Estimates, from a fitted model

Columns: ML-estimated band gap [eV]; ML-estimated formation energy [eV per atom]
Cs4BaSn3Se9: 2.09 -1.1
Ba2Dy2K2S11Ta2: 2.07 -1.9
CsK3O8W2: 5.41 -2.3
Rb3Pr2.6Sm0.4P4S16: 2.99 -1.3
Ba0.2Mg1.8GeS4: 3.04 -1.2
Te2Pb3Br1.5Cl0.5O6: 3.12 -1.2
V2W2O11: 2.20 -2.2
NbCu3O4: 1.80 -1.5
Sc(NaSe)3: 2.20 -1.5
MgFe3.9Mn0.1NiO8: 1.86 -1.9
RbEr2AsO0.1S6.9: 2.43 -1.4
Zr0.72Ge0.28O2: 5.36 -3.3
Fe3S6Te: 0.91 -0.44
NaYTe2O6: 3.88 -2.0
Sc0.32Ga0.68N: 3.63 -1.1
Cl5V: 1.89 -1.1
GaAs0.84Sb0.16: 1.01 -0.37
Bi0.46Sb1.54Se2.78O0.22: 0.87 -0.32
BrK3MoO4: 4.41 -2.1
CsPbBr2.5Cl0.5: 2.46 -1.5
InP0.99As0.01: 1.36 -0.36
CoGeLi2O4: 3.64 -2.0
F2: 6.13 -0.22
Cl3KSr: 7.45 -2.6